These calculated values have been blurred a little, so none is exact

| Crystal | Symmetry | System | Theory | Remark | Result |
|---|---|---|---|---|---|
| HfO2 | Pca21, no. 29 | complex formed by Hf-site Y and Hf-site Mg | approximate HSE06 | the host may rearrange around Mg_Hf(0) | binding energy of the complex for neutral defects (positive if bound) 1.11 eV |
| α-Al2O3 | - | complex formed by Al-site Mg and Al-site Mg | approximate HSE06 | - | binding energy of the complex for (Mg_{Al}–Mg_{Al})^1- from Mg_{Al}^1- + Mg_{Al}^0 (positive if bound) 0.57 eV |